amorphous Mg67H33 at 1.868 g/cm³ / ML-r2SCAN meta-GGA (remark: a learned potential made the glass) / static k value 11.3
glassy In₈Se₇₉Sn₇Te₆ / ML-r2SCAN meta-GGA (remark: a learned potential made the glass) / static k value 14.0
glassy HfO₂-TiO₂-GeO₂-Nb₂O₅ (32.6 mol% TiO₂, 21.7 mol% GeO₂ and 8.7 mol% Nb₂O₅, balance HfO₂) / ML-r2SCAN meta-GGA (remark: a learned potential made the glass) / static k value 18.1
amorphous Hf57Zn35Ge8 oxide / ML-r2SCAN meta-GGA (remark: a learned potential made the glass) / static k value 16.8